Surrogate-model predictions

baddeleyite-type hafnia, Sc substitutional on Hf adjacent to Be in an interstitial position (Sc_Hf–Beᵢ); estimated HSE06 (remark: shallow levels aren't counted); transition level ε(1-/1+) measured from the VBM 4.66 eV